Properties predicted by machine learning for real and hypothetical materials (not calculations).

compound; symmetry; functional; result
MnNiRhAl intermetallic; P6_3/mmc, #194; ML-r2SCAN meta-GGA; ε2 at 633 nm 19.3
AgTiMg3; P21/m; ML-r2SCAN+rVV10; minimum unscreened plasma energy over polarizations 2.38 eV
copper palladium promethium selenide (CuPdPmSe4); Imma, #74; ML-r2SCAN meta-GGA; reflectivity for light of wavelength 550 nm 40.5 %
strontium calcium manganese arsenide (SrCaMn2As2); P-3m1, #164; ML-r2SCAN meta-GGA; reflectivity for light of wavelength 650 nm 33.8 %
La2Ir2Al intermetallic; C2/c, #15; ML-r2SCAN meta-GGA; elastic constant C66 28.5 GPa
MoLi2Mg2 intermetallic; Cmmm, #65; ML-r2SCAN meta-GGA; vF,rms 6.79 ×10⁵ m/s
scandium zirconium silicide (ScZr2Si2); R-3, #148; ML-r2SCAN meta-GGA; absorptive part of the interband relative permittivity at 1 eV 27.6
Be2SeS; I-42d, #122; ML-r2SCAN meta-GGA; average phonon frequency 365 cm⁻¹